Surrogate-model predictions

crystal & symmetry & system & theory & result \\
\hline
monoclinic HfO2 & P21/c & nearest-neighbour configuration of the K_i defect and interstitial O & ML-predicted HSE06 & fixed-charge binding energy for K_i(+1) + O_i(+1) → K_i–O_i(+2) 0 eV \\
β-gallium oxide & - & N atom occupying an O lattice site next to interstitial vanadium & surrogate DFT-HSE06 & binding energy E$_b$ (Fermi energy at the conduction band edge, positive if bound) 0.62 eV \\